# Surrogate-model predictions for known or invented materials (not simulated directly)

ML-r2SCAN run on (201)-oriented SrIn2O4 surface [Pnma, No. 62] finished: surface energy = 1.2 J/m²